Estimated by a model fitted to DFT

Fm-3m Au(110)/I41/a BaWO4(101) was studied in ML-estimated r²SCAN+rVV10 (remark: this method failed a lab check: work of separation), where its W_sep equals 0.49 J/m^2.